Approximate values from a learned model for materials that may not exist (not simulated directly).

ML-hybrid DFT (HSE06) run on sodium peroxide (R-3m, #166) finished: estimated fundamental gap including spin–orbit effects = 3.84 eV
ML-r²SCAN+rVV10 run on Mg3ZnO4 (P-43m) finished: estimated fundamental gap including spin–orbit effects = 3.17 eV
ML-DFT (r2SCAN) run on Ba3VSn2O9 (P2_1/m, #11) finished: estimated fundamental gap including spin–orbit effects = 0.80 eV
ML-DFT (r2SCAN) run on Pt3InSn5 (C2/c, #15) finished: estimated fundamental gap including spin–orbit effects = 0.00 eV